Estimates, from a fitted model

# ML-estimated elastic stiffness constant C13 [GPa]; ML-estimated thermal conductivity [W/(m K)]; ML-estimated melting temperature [K]; ML-estimated Debye temperature [K]; ML-estimated volume per atom [Å³ per atom]
ErNb5P2 = 120 12.7 2290 368 17.2
Fe2O = 110 10.8 1463 356 11.0
In0.98Al0.02 = 36 67 393 115 26
K6CaSn4O8 = 14 1.31 1048 253 21
CdBrF (P4/nmm) = 28 1.62 950 200 20